These calculated values have been blurred a little, so none is exact

Compound, Space group, System, Method, Remark, Result
BN, F-43m, "interstitial Sb diffusion, zinc-blende, charge -1", approximate r2SCAN, -, migration enthalpy (in all three dimensions) 5.68 eV
4H-SiC, -, "S_Si-V_Si pair carrying total charge +1, unpaired electrons: 1", approximate r2SCAN, -, rate-limiting migration barrier (within the (0 0 1) plane) 5.4 eV
CaF2, Fm-3m, "tin hopping via vacancies, fluorite-type, on Ca's site, paired with a vacancy of Ca, charge 0", approximate HSE06, -, activation energy for migration (in all three dimensions) 2.24 eV
GeO2, P42/mnm, "Hf hopping via vacancies, rutile, on Ge's site, paired with a vacancy of Ge, charge -4", approximate r2SCAN, -, long-range migration barrier (along [1 1 0]) 3.29 eV
fcc Au, -, Ru_Au-V_Au pair, approximate r2SCAN, -, migration enthalpy (in all three dimensions) 1.41 eV
fcc Cu, -, vanadium–vacancy pair moving on the Cu sublattice, approximate r2SCAN, -, Em (3D) 0.6 eV
HfO2, Pca21, "interstitial Ru [+1], polar orthorhombic, unpaired electrons: 1", approximate r2SCAN, -, migration enthalpy (along [0 0 1]) 3.05 eV
TiO2, I41/amd, "vacancy-mediated Sc diffusion, anatase, on Ti's site, paired with a vacancy of Ti, charge -5", approximate r2SCAN, "The guest and the vacancy have formal charges of one sign, so they may repel, and be kept together only by the definition", migration energy (within the (1 0 -1) plane) 2.54 eV
GaAs, F-43m, "Ti hopping via vacancies, zinc-blende, on Ga's site, paired with a vacancy of Ga, charge -2", approximate r2SCAN, -, migration energy (in all three dimensions) 2.15 eV
BeO, P63mc, "F migration by the vacancy mechanism, wurtzite, on O's site, paired with a vacancy of O, charge +3", approximate HSE06, "The guest and the vacancy have formal charges of one sign, so they may repel, and be kept together only by the definition", migration enthalpy (within the (0 0 1) plane) 2.22 eV
ZrSiO4, -, "C interstitial, q = -2, zircon-type", approximate HSE06, -, migration enthalpy (along [1 0 0]) 1.51 eV
Si2N2O, Cmc21, "Ge_int [0], orthorhombic", approximate r2SCAN, -, diffusion barrier (along [0 0 1]) 1.24 eV
Si, Fd-3m, "C_int(0), diamond-cubic", approximate r2SCAN, -, rate-limiting migration barrier (in all three dimensions) 0.25 eV
Sc2O3, Ia-3, "vacancy-assisted Zr on Sc sites (with V_Sc) carrying total charge -2, bixbyite", approximate r2SCAN, -, migration enthalpy (in all three dimensions) 2.99 eV
Al2O3, R-3c, "interstitially diffusing Sb [-1], corundum", approximate HSE06, "In r2SCAN a form with the displaced host atom further from the guest, or the host further rearranged, lies up to 0.2 eV below the lowest compact form", activation energy for migration (in all three dimensions) 0.8 eV
ZrO2, -, "Co atom at an interstitial site carrying total charge +2, monoclinic, unpaired electrons: 1", approximate HSE06, "If the spin changes on the way, to 3 unpaired electrons, the barrier in r2SCAN could be as low as 2.90 eV; If the spin changes on the way, to 3 unpaired electrons, the barrier in HSE06 could be as low as 2.59 eV", migration enthalpy (along [1 0 1]) 3.3 eV
α-quartz SiO2, -, 0 state of Pt in interstitial configuration, approximate HSE06, -, migration barrier (along [0 0 1]) 0.36 eV